Ag2Sr3Ge2Te4S2 (space group C2/c) / ML-r2SCAN meta-GGA / ε∞ 9.2
Cs2TiIBr5 (space group I4mm) / ML-HSE06 hybrid DFT / ε∞ 3.79
orthorhombic Tb2TiO5 / ML-HSE06 hybrid DFT / ε∞ 3.90
RbCdAuS2 (space group Pcca) / ML-r2SCAN and r2SCAN+rVV10 / ε∞ 4.76
Cd3ZnSe4 (space group I-42m) / ML-r2SCAN meta-GGA / ε∞ 6.52
Mg4SnS6 (space group Cc) / ML-HSE06 hybrid DFT / ε∞ 4.19
MnInO(AsO4) (space group C2/c) / ML-r2SCAN meta-GGA / ε∞ 3.78
CaC2ZrO6 (space group Amm2) / ML-HSE06 hybrid DFT / ε∞ 3.09
Ba2SiO4 (dibarium silicate) (space group Pnma) / ML-HSE06 hybrid DFT / ε∞ 3.22
AgAsTeO6 (space group Pmmn) / ML-r2SCAN meta-GGA / ε∞ (r2SCAN) 4.08
BaCa2Y6O12 (space group Pna21) / ML-r2SCAN meta-GGA / ε∞ (r2SCAN) 3.91
Ca2CuTeO6 (space group P-1) / ML-r2SCAN+U and HSE06 / ε∞ 3.77
Hf2SnGeO8 (space group I-42m) / ML-r2SCANh / ε∞ 4.15
Na2ZnCo2Ge5O14 (space group Cm) / ML-r2SCAN meta-GGA / ε∞ (r2SCAN) 3.62
NaRbFeNbO6 (space group R3) / ML-HSE06, on the structure from r2SCAN+U / ε∞ 5.75
RbAlZnInSe5 (space group P-1) / ML-r2SCANh / ε∞ 5.04
Ca12In14S33 (space group I-4) / ML-r2SCAN meta-GGA / ε∞ 4.96
AsTeCl (space group R3m) / ML-HSE06+D3 / ε∞ 10.8
Cu2MgSiS4 (space group Pmn21) / ML-r2SCANh / ε∞ 5.52
Na2VO3 (space group Pnma) / ML-HSE06 hybrid DFT / ε∞ 3.01
MgCdGa2TeO4 (space group I-4) / ML-HSE06 hybrid DFT / ε∞ 4.30
Li3InV2O8 (space group P21/m) / ML-r2SCAN meta-GGA / ε∞ (r2SCAN) 3.65
KNaAgAsS4 (space group P21) / ML-r2SCAN meta-GGA / ε∞ (r2SCAN) 4.59
Li5Fe4Ni4H8N2O14 (space group P-1) / ML-r2SCAN+U+rVV10 and HSE06 / ε∞ 3.80